{"formula": "MgSiON glass (30.5 at.% Mg, 16.4 at.% Si, 32.4 at.% O and 20.7 at.% N)", "xc": "ML-DFT-HSE06", "remark": "a learned potential made the glass", "predicted energy gap including band tails [eV]": 3.69}
{"formula": "SrAl2S4", "sg": "R-3", "xc": "ML-DFT-r2SCAN", "electronic part of the relative permittivity (ε_el)": 4.15}